Estimated by a model fitted to DFT

| compound | symmetry | case | functional | remark | donor level (0/+1) above Ev [eV] |
|---|---|---|---|---|---|
| o-HfO2 | Pca21, #29 | H_{i}–W_{Hf} pair | ML-estimated HSE06 hybrid DFT | shallow levels aren't counted | 3.82 |